Values estimated by a neural network for materials that may not exist.

At the ML-r2SCAN+rVV10 level, Fm-3m NiSi2(111) on Pm-3m PdCu3(111) (remark: this method failed a lab check) shows an interface separation energy of 2.94 J/m².
At the ML-r2SCAN+rVV10 level, P6/mmm YSi2(10-11)/F-43m YPtSb(110) (remark: this method failed a lab check) shows an interface separation energy of 1.67 J/m².
At the ML-r2SCAN+rVV10 level, P63/m Nb3Te4(10-10)/I4/mmm WGa2(001) (remark: this method failed a lab check) shows an interface separation energy of 1.49 J/m².
According to ML-r2SCAN+rVV10, I-42d AgGaTe2(101) on I4/mmm NbGa3(001), fit 2 (remark: this method failed a lab check) has an interface separation energy of 1.38 J/m².
At the ML-r2SCAN+rVV10 level, Fm-3m Ag(111) on I-42d MgSiAs2(001) (remark: this method failed a lab check) shows an interface separation energy of 1.38 J/m².
At the ML-r2SCAN+rVV10 level, Fm-3m ScS(100)/Cmc21 MoP2(010) (remark: this method failed a lab check) shows an interface separation energy of 1.28 J/m².
At the ML-r2SCAN+rVV10 level, C2/m Zn2V2O7(021)/I-4 Cu2ZnSnS4(100) (remark: this method failed a lab check) shows an interface separation energy of 0.73 J/m².
At the ML-r2SCAN+rVV10 level, Pm-3n W(100)/I-42m Cu2CdSiTe4(001) (remark: this method failed a lab check) shows an interface separation energy of 2.53 J/m².
According to ML-r2SCAN+rVV10, R-3 NiTiO3(0001)/P6422 TaSi2(0001) (remark: this method failed a lab check) has an interface separation energy of 2.25 J/m².
According to ML-r2SCAN+rVV10, Fm-3m K2S(111) on Pmn21 Ag3AsS4(010) (remark: this method failed a lab check) has an interface separation energy of 0.31 J/m².
According to ML-r2SCAN+rVV10, Fd-3m Fe3O4(100)/P42/mnm IrO2(110) (remark: this method failed a lab check) has an interface separation energy of 2.76 J/m².
According to ML-r2SCAN+rVV10, P21/c As2S3(010)/P63/mmc WS2(0001), fit 2 (remark: this method failed a lab check) has an interface separation energy of 0.26 J/m².
According to ML-r2SCAN+rVV10, P-3m1 TiS2(0001)/I4/mmm Bi2O2Se(101), fit 3 (remark: this method failed a lab check) has an interface separation energy of 0.39 J/m².
According to ML-r2SCAN+rVV10, Fm-3m PbS(100)/Pnma NiGe(001) (remark: this method failed a lab check) has an interface separation energy of 1.03 J/m².
At the ML-r2SCAN+rVV10 level, I4/mmm Pt2Si(101)/Fd-3m YRh2(111) (remark: this method failed a lab check) shows an interface separation energy of 3.57 J/m².
According to ML-r2SCAN+rVV10, P-3m1 CaCd2Sb2(0001)/F-43m AlAs(111)A (remark: this method failed a lab check) has an interface separation energy of 1.00 J/m².